Rough figures, taken from calculations and perturbed at random.

The approximate DFT-r2SCAN value of the 3D migration barrier for V_Zn-mediated Mg_Zn diffusion in zinc-blende ZnS (q = -2) is 1.2 eV.
The approximate r²SCAN+rVV10 with HSE06 band edges data give the electron injection barrier for an orthorhombic NbB(010) contact to cubic SiGe(110) (remark: this method failed a lab check: a barrier's change between two metals on one substrate) as 1.2 eV.
The approximate DFT-r2SCAN data give the migration energy in the (0 0 1) plane for V_S-mediated N_S diffusion in bulk 2H-moly disulfide (q = +1) (remark: In r2SCAN, at the highest saddle, a mostly empty level lies below the host's valence edge, so the defect may not quite hold this charge there) as about 3.10 eV.
The value we adopt for the approximate r²SCAN with HSE06 band edges hole injection barrier of Y5Si3 on Si(111), with segregated Cl (remark: this method failed its lab check) is about 0.99 eV.
In this work, the Eb for neutral defects (isolated defects minus complex) for a complex of a C-for-As substitution and a Te-for-As substitution in zinc-blende gallium monoarsenide at the approximate DFT-HSE06 level is 1.41 eV.
The table lists the approximate r²SCAN+rVV10 with HSE06 band edges conduction band offset ΔEc (positive if lower in InSe) for ZrSe3/InSe bilayer as -0.6 eV.
In the approximate r²SCAN+rVV10 with HSE06 band edges description of Pnna BiTaO4(010) on I-42m Zr3GeO8(101), the valence band offset ΔEv (positive if lower in Zr3GeO8) is about 0.77 eV.
According to approximate DFT-HSE06, the energy change on moving the impurity from the main interface site to a substitutional site in the germanium interior for GaAs on Ge(001) with S incorporated on Ge sites at the interface (impurity sheet density 1.55×10¹⁴ cm⁻²) equals about 0.74 eV.
We consider the In0.4375Ga0.5625As0.75P0.25/In0.9375Al0.0625As0.6875P0.3125 interface on InP(001), for which the approximate HSE06 + SOC valence band offset ΔEv (positive if lower in In0.9375Al0.0625As0.6875P0.3125) is about -0.05 eV.
With exchange and correlation described by approximate DFT-r2SCAN, the energy of segregation from the silicon interior to the interface for Pb incorporated on Ge or Si sites at the boundary between the Si0.5Ge0.5 layer and the underlying Si(111) (impurity sheet density 0.65×10¹⁴ cm⁻²) (remark: the alloy is an ordered stand-in) is 0.0 eV.
Our approximate DFT-HSE06 estimate of the Eb for (Ge_In–N_O) (q = 0) formed from Ge_In (q = +1) + N_O (q = -1) (isolated defects minus complex) for a complex of a Ge-for-In substitution and a N-for-O substitution in bixbyite diindium trioxide (Ia-3) is about 0.77 eV.
